Learned estimates of DFT results for real and hypothetical materials (not first-principles results):

[ML-r2SCAN+U+rVV10] Ba2TiOF6 (space group C2/m), (001) surface plane: ionization potential (IP) = 7.6 eV
[ML-r2SCAN meta-GGA] Na4CuGaSe4 (space group P1), (01-2) surface plane: ionization potential (IP) = 4.0 eV
[ML-r2SCAN meta-GGA] Sn2AlNbO6 (space group Fm-3m), (11-20) surface plane: ionization potential (IP) = 5.9 eV
[ML-r2SCAN meta-GGA] Zr15GeS32 (space group R-3m), (0001) surface plane: ionization potential (IP) = 6.5 eV
[ML-r2SCAN meta-GGA] BiMoO4At (space group C2/m), (001) surface plane: ionization potential (IP) = 6.5 eV
[ML-r2SCAN+rVV10] PbHfO3 (space group R3c), (11-20) surface plane: ionization potential (IP) = 6.0 eV
[ML-r2SCAN meta-GGA] LaTaBeO5 (space group P4/mmm), (001) surface plane: ionization potential (IP) = 6.1 eV
[ML-r2SCAN+rVV10] In2SiTe6 (space group C2/c), (310) surface plane: ionization potential (IP) = 5.3 eV
[ML-r2SCAN meta-GGA] KCuO2 (space group Cmcm), (110) surface: ionization potential (IP) = 3.8 eV
[ML-r2SCAN meta-GGA] C11H10N4 (space group P-1), (01-1) surface plane: ionization potential (IP) = 5.4 eV
[ML-r2SCAN meta-GGA] Si3B22C4 (space group P1), (101) surface plane: ionization potential (IP) = 5.2 eV
[ML-r2SCAN+rVV10] NpF5 (space group I4/m), (121) surface plane: ionization potential (IP) = 8.7 eV
[ML-r2SCAN meta-GGA] BaLaCuSe3 (space group Cmcm), (130) surface plane: ionization potential (IP) = 4.1 eV
[ML-r2SCAN meta-GGA] Ge2BrF3 (space group P2_13), (100) surface plane: ionization potential (IP) = 6.8 eV
[ML-r2SCAN+rVV10] KInTe2 (space group R-3m), (0001) surface plane: ionization potential (IP) = 2.2 eV
[ML-r2SCAN meta-GGA] Cu4ZnO3 (space group C2), (010) surface: ionization potential (IP) = 5.0 eV
[ML-r2SCAN+U+rVV10] Li2Mn2O3 (space group C2), (20-1) surface plane: ionization potential (IP) = 3.4 eV
[ML-r2SCAN+U] FeVO4 (space group I4_1md), (100) surface plane: ionization potential (IP) = 7.3 eV
[ML-r2SCAN meta-GGA] SnSe (space group Fm-3m), (100) surface plane: ionization potential (IP) = 4.2 eV
[ML-r2SCAN+rVV10] LaTe2 (space group C2/m), (001) surface plane: ionization potential (IP) = 5.1 eV
[ML-r2SCAN meta-GGA] Cu2MnGeS4 (space group I-42m), (102) surface plane: ionization potential (IP) = 5.5 eV
[ML-r2SCAN meta-GGA] In3Li3Ge4Si6P12 (space group R3m), (02-21) surface plane: ionization potential (IP) = 4.7 eV
[ML-r2SCAN+rVV10] TaOF3 (space group Cmcm), (100) surface plane: ionization potential (IP) = 9.8 eV
[ML-r2SCAN+rVV10] Na(NH3)2NH2 (space group C222_1), (110) surface plane: ionization potential (IP) = 4.2 eV